ML estimates for known or invented materials (not first-principles results).

* CuZn(110) coating on Sr-terminated orthorhombic perovskite-type strontium zirconate (010): ML-r2SCAN+rVV10 (remark: this method failed a lab check) adhesion energy W_ad (capped at twice the metal's surface energy) 0.89 J m⁻²